Machine-learning estimates, not calculations

[surrogate r2SCAN+rVV10] NbB(111) grown on Hf3Te2(001): work of separation W_sep = 1.1 J/m2
[surrogate r2SCAN+rVV10] La2O2S(01-11) grown on Ba3P4(010): work of separation W_sep = 0.6 J/m2
[surrogate r2SCAN+rVV10] SiO2(001) (I-42d) grown on Ge4As2Te7(0001): work of separation W_sep = 0.6 J/m2
[surrogate r2SCAN+rVV10] Ir(111) deposited on layered boron nitride-structured BN(0001) (remark: this method failed its lab check): work of separation W_sep = 0.4 J/m2
[surrogate r2SCAN+rVV10] TiRe(110) grown on Al(111): work of separation W_sep = 4.4 J/m2
[surrogate r2SCAN+rVV10] LuMg(111) grown on SrAgP(10-10) (remark: this method failed a lab check: work of separation): work of separation W_sep = 1.9 J/m2
[surrogate r2SCAN+rVV10] PdCoO2(0001) grown on PrB6(111): work of separation W_sep = 4.2 J/m2
[surrogate r2SCAN+rVV10] V(110) deposited on MgWO4(−111) (remark: this method failed a lab check: a work of adhesion's change between two substrates): work of separation W_sep = 2.9 J/m2
[surrogate r2SCAN+rVV10] Na(110) on MoO2(010) (tugarinovite structure) (remark: this method has passed no lab check, and failed one on pairs that react): work of separation W_sep = 1.6 J/m2
[surrogate r2SCAN+rVV10] R-3m NaN3(01-12) on C2/m Zn2V2O7(021): work of separation W_sep = 0.3 J/m2
[surrogate r2SCAN+rVV10] Ag(100) grown on IrSi(101): work of separation W_sep = 2.4 J/m2
[surrogate r2SCAN+rVV10] Ti3O(0001) grown on Au(111): work of separation W_sep = 4.7 J/m2